None of the values below was calculated or measured; each is a machine-learned estimate of what the named method would yield. Some random noise has been added.

Checked the ML-estimated r2SCAN segregation energy (final minus initial energy as the dopant leaves the semiconductor interior for the best interface site) for an interstitial palladium atom at the interface between a-Y₂Zr₂O₇ and Si₃Ge(001) (remark: an idealized interface; a learned potential made the glass) and got 0.0 eV.
The short answer is that the ML-estimated r2SCAN segregation energy for the boron-on-Ge substitution placed at the PtPb₄ (relaxed from COD 1539051)-on-Ge(111) interface (remark: an idealized interface) is about 0.4 eV.
Evaluating the segregation energy (minimum dopant energy over interface sites minus its energy within the semiconductor) for a single copper interstitial placed at the HfZn₂-on-Si(110) interface (remark: an idealized interface) with ML-estimated r2SCAN gives about -1.87 eV.
ML-estimated r2SCAN puts the dopant segregation energy (best interface site relative to the semiconductor interior, negative if the interface is preferred) for ErSi on Ge(110) with silicon substituting for Ge at the interface (remark: an idealized interface) at 0.2 eV.
ML-estimated r2SCAN predicts the best-site segregation energy (interface minus semiconductor interior) for one palladium atom in an interstitial position at the interface between K and Si(111) (remark: an idealized interface) to be -1.4 eV.
Q: What is the ML-estimated r2SCAN best-site segregation energy for an interface between Pd₂As (relaxed from COD 9012381) and Si(001) containing an extra nickel atom between lattice sites (remark: an idealized interface)? A: -1.2 eV.
The ML-estimated r2SCAN prediction for the segregation energy per dopant atom of arsenic on the Si sublattice located at the Si₃Ge(001)/a-Al₀.₅Ca₀.₅O₀.₉₁N₀.₂₃ boundary (remark: an idealized interface; a learned potential made the glass) is -0.27 eV.
Based on ML-estimated r2SCAN, the energy of segregation (dopant at the optimal interface site minus dopant in the semiconductor) for one nickel atom in an interstitial position in the interfacial region of TaSi₂ (CrSi2 type)/Ge(111) (remark: an idealized interface) is estimated at -2.1 eV.
Using ML-estimated r2SCAN, we find that the bulk-to-interface transfer energy (dopant energy at the best interface site minus that in the semiconductor) for an interface between In and Ge(001) containing the C_i defect (remark: an idealized interface) is -2.1 eV.
